Crystal & Space group & Case & Functional & Remark & Result \\
\hline
Sc6ZrN7 & R-3 & - & ML-DFT (r2SCAN) & - & resistivity at 300 K 13.2 μΩ cm \\
(20-1)-oriented C2 Cs1 K1 Pd1 surface & C2/m, No. 12 & from the bulk band edges & ML-hybrid DFT (HSE06) & - & ionization potential 2.73 eV \\
B3 Cr1 V1 & P6/mmm, No. 191 & - & ML-DFT (r2SCAN) & - & resistivity at 300 K 20.1 μΩ cm \\
glassy 61.3Ga2O3-38.7SnO2 (mol%) & - & - & ML-r2SCAN+rVV10 & a learned potential made the glass & Young's modulus 127 GPa \\
Mn5GaCo24Si7 & Pmn21 & - & ML-DFT (r2SCAN) & - & mean linear thermal expansion at 300 K 10.6 ppm/K \\
(150)-oriented Cs2 F1 O4 Sr1 Ta1 surface & Cmcm, No. 63 & - & ML-DFT (r2SCAN) & - & surface energy 0.39 J/m² \\
(111)-oriented O30 Sn3 Sr4 V12 surface & P1, No. 1 & from the bulk band edges & ML-DFT (r2SCAN) & - & ionization potential 4.28 eV \\
C1 Hf1 Te1 Zr1 & P6_3mc, No. 186 & - & ML-DFT (r2SCAN) & - & estimated band gap 0.00 eV \\
(10-14)-oriented B16 Ni8 O48 Si1 Sn7 surface & R-3, No. 148 & from the bulk band edges & ML-hybrid DFT (HSE06) & - & ionization potential 8.41 eV \\
Al3 Au4 In1 Sr2 & Pc, No. 7 & - & ML-DFT (r2SCAN) & - & estimated band gap 0.00 eV \\
amorphous Si64Ni23K13 oxynitride with 35% N & - & - & ML-r2SCAN+rVV10 & a learned potential made the glass & density 2.95 g/cm³ \\
Na2Hf5Mg2Si3B8 & R3m & (01-12) surface & an ML model of the study of adsorption in HSE06+D4 (starting from r2SCAN+rVV10's structures) & - & adsorption energy of CO by HSE06+D4 -2.18 eV \\